Estimates for ideal, clean interfaces

Fm-3m K2Te(111)/Fm-3m Ba2MgWO6(111) interface by ML-predicted r2SCAN+rVV10 => work of separation (WoS) 0.9 J m⁻²
Pm-3m Ti3AlC(100) on Cmcm V2B3(111) by ML-predicted r2SCAN+rVV10 => work of separation (WoS) 3.9 J m⁻²
Fm-3m HgF2(100) on Pnma CaTiO3(010) by ML-predicted r2SCAN+rVV10 => work of separation (WoS) 1.6 J m⁻²
Fm-3m Co(100)/C2/m Sr2Ru3O10(10-1) interface by ML-predicted r2SCAN+rVV10 => work of separation (WoS) 3.2 J m⁻²
I4/mmm TiH2(101) on Pm-3m Ba3SnO(100) by ML-predicted r2SCAN+rVV10 => work of separation (WoS) 1.1 J m⁻²
C2/m HgCdO2(11-1)/P2/c ScTaO4(010) interface by ML-predicted r2SCAN+rVV10 => work of separation (WoS) 1.3 J m⁻²
Pnma CoB(110) on P-3m1 MgCl2(0001) by ML-predicted r2SCAN+rVV10 (remark: this method failed a lab check: work of separation) => work of separation (WoS) 0.3 J m⁻²
P43212 ZnP2(001)/Fm-3m SrSe(100) interface by ML-predicted r2SCAN+rVV10 => work of separation (WoS) 0.4 J m⁻²
Pnma ZrGe(110)/I4/mmm HfH2(101) interface by ML-predicted r2SCAN+rVV10 => work of separation (WoS) 1.9 J m⁻²
Pm-3m LaPb3(110)/P63mc AlN(11-20) interface by ML-predicted r2SCAN+rVV10 (remark: this method failed a lab check: work of separation) => work of separation (WoS) 1 J m⁻²
P-6m2 WN(0001)/R-3m TlBiS2(0001) interface by ML-predicted r2SCAN+rVV10 (remark: this method failed a lab check: work of separation) => work of separation (WoS) 1.1 J m⁻²
Pm-3m LaPb3(100)/P42/nmc HfO2(001) interface by ML-predicted r2SCAN+rVV10 (remark: this method failed a lab check: work of separation) => work of separation (WoS) 1.3 J m⁻²
I41md NbP(101)/I41/amd Mo2N(001) interface by ML-predicted r2SCAN+rVV10 => work of separation (WoS) 3.4 J m⁻²
P3121 Te(10-10) on Fm-3m KCl(110) by ML-predicted r2SCAN+rVV10 => work of separation (WoS) 0.3 J m⁻²
Pm-3m Fe4N(111)/I4/mcm Ir3Si(101) interface by ML-predicted r2SCAN+rVV10 => work of separation (WoS) 5.3 J m⁻²
P63/mmc AuSn(10-11)/Fm-3m ThO2(110) interface by ML-predicted r2SCAN+rVV10 (remark: this method failed a lab check: work of separation) => work of separation (WoS) 0.9 J m⁻²
Fm-3m Cu(110) on Pnnm PtGe2(101) by ML-predicted r2SCAN+rVV10 => work of separation (WoS) 2.5 J m⁻²
P213 CoSi(100)/Fd-3m YRh2(111) interface by ML-predicted r2SCAN+rVV10 => work of separation (WoS) 3.3 J m⁻²
Pt(111) on a VB(101) substrate by ML-predicted r2SCAN+rVV10 (remark: this method has passed no lab check, and failed one on pairs that react) => interfacial cleavage energy 4.5 J m⁻²
P-3m1 SrZn2P2(0001)/P42/nmc ZrO2(101) interface by ML-predicted r2SCAN+rVV10 => work of separation (WoS) 0.8 J m⁻²
P212121 Ag2GeO3(001)/I4/mmm Na2HgO2(110) interface by ML-predicted r2SCAN+rVV10 => work of separation (WoS) 0.9 J m⁻²
W(110) on a TiAl-ended Ti3AlN(001) substrate by ML-predicted r2SCAN+rVV10 (remark: this method has passed no lab check, and failed one on pairs that react) => interfacial cleavage energy 4.2 J m⁻²
P6/mmm TiB2(10-11)/I-42d CuGaSe2(101) interface by ML-predicted r2SCAN+rVV10 (remark: this method failed a lab check: work of separation) => work of separation (WoS) 1.7 J m⁻²
P4/mcc NbTe4(110)/R-3m CuRhO2(10-14) interface by ML-predicted r2SCAN+rVV10 (remark: this method failed a lab check: work of separation) => work of separation (WoS) 0.9 J m⁻²